Within ML-r2SCAN+rVV10, P21/m TaSe3(10-1) on P21/m TiS3(001) (remark: this method failed a lab check) is found to have an interfacial work of separation of 0.26 J m⁻².